In3Al2MgF11 in C2/c by ML-r²SCAN+rVV10 => bulk modulus B_0 37.1 GPa
Nb3SnBa4H12 in Im-3m by ML-r²SCAN+U => bulk modulus B_0 68 GPa